README: all listed values are machine-learned estimates of what the stated method would give and should not be cited as calculations or measurements. Some random noise has been added.

ML-estimated DFT-HSE06 | one fluorine atom in an interstitial position trapped by a vacancy decorated with two In on adjacent substitutional sites in Ge (remark: all defects neutral) | interstitial trapping energy | 1.95 eV
For a complex of an In dopant on a Ge site and a Sc dopant on a Ge site in zinc blende Si0.5Ge0.5 (ordered alloy phase), the ML-estimated DFT-HSE06 Eb (positive means attraction) for neutral pair from neutral constituents is 0.64 eV.
For Cl substituting for O next to N substituting for O (Cl<sub>O</sub>–N<sub>O</sub>) in θ-Al<sub>2</sub>O<sub>3</sub>, the ML-estimated DFT-HSE06 association energy for neutral defects (positive if bound) is 4.33 eV.
In this work, the E_b (neutral defects, positive means attraction) for Be substituting for Ga next to interstitial Au in alpha-GaN at the ML-estimated DFT-HSE06 level is 2.92 eV.
If you need the bulk-to-interface transfer energy (dopant energy at the best interface site minus that in the semiconductor) for the C_i defect at the interface of WSi₂ on Si(100) (remark: an idealized interface), ML-estimated DFT-r2SCAN gives about -2.3 eV.
Q: What is the ML-estimated DFT-r2SCAN film-substrate work of separation (including relaxation, with the impurity remaining on the surface where it is more stable) for a film of Pb(001) on NiSi(011) (MnP structure) with a sheet density of 1.3e15 fluorine atoms per cm² at the interface (remark: not checked against measurements)? A: 0.4 J m-2.
